These calculated values have been blurred a little, so none is exact.

The E(impurity at interface) − E(impurity in bulk Si) for O as an interstitial at the interface of Si on Si0.75Ge0.25(001) (1.66×10¹⁴ per cm²) (remark: the alloy is an ordered stand-in; a nearly equal site gives another shift), according to approximate HSE06, is about 0.01 eV.
Estimated trap level Et − Ev (2-/3-) for the vacancy-B pair (V_Ge–B_Ge) in zinc blende SiGe (an ordered alloy) (remark: B_Ge–v_Ge(-2) can rearrange into a lower defect; B_Ge–v_Ge(-3) can rearrange into a lower defect; at or just beyond a band edge in HSE06) (approximate r2SCAN): 0.85 eV.
For a Σ9(221) copper grain boundary with carbon in interstice 1, oxygen substituted at the spacious site and sulfur substituted at the tight site, the per-defect segregation energy expected from approximate r2SCAN is about -0.6 eV.
Within approximate r2SCAN, the lowest obtained energy ΔE_min at 3.08 Å defect spacing and charge -1, measured from the closest-pair configuration for the Ga-C pair (Ga_Al–C_N) in wurtzite AlN comes to about 0.35 eV.
Entry for the P-As pair (P_Si–As_Si) in 4H-SiC: approximate HSE06 pairing energy for neutral defects (isolated defects minus complex) = about 0.45 eV.
Approximate HSE06 pairing energy for Fermi energy at the conduction band edge (isolated defects minus complex) for the Zn-S pair (Zn_Ga–S_As) in CuAu-I ordered InGaAs2 (No. 115, an ordered alloy): about 0.63 eV.
Turning to the Cd-As pair (Cd_Ga–As_N) in wurtzite GaN (No. 186) (remark: As_N–Cd_Ga(+3) can rearrange into a lower defect; As_N–Cd_Ga can rearrange into a lower defect), the approximate HSE06 pairing energy for (As_N-Cd_Ga) (q = +3) formed from As_N (q = +1) + Cd_Ga (q = +1) + h⁺ (isolated defects minus complex) amounts to 1.6 eV.
The short answer is that the approximate HSE06 E(impurity at interface) − E(impurity in bulk Ge) for interfacial Cl_i in Si0.5Ge0.5/Ge(001) (1.55×10¹⁴ per cm²) (remark: the alloy is an ordered stand-in) is about -0.2 eV.
What does approximate HSE06 give for the metastable trap level Et − Ev (0/1-) of the H-Sn pair (H_i–Sn_Ge) in diamond-cubic Ge (No. 227)? 0.7 eV.
Question: For the vacancy-Mg pair (V_Zn–Mg_Zn) in InGaZnO4 (No. 10, an ordered alloy), what is the metastable trap depth Ec − Et (1-/2-) in approximate HSE06? Answer: about 1.51 eV.
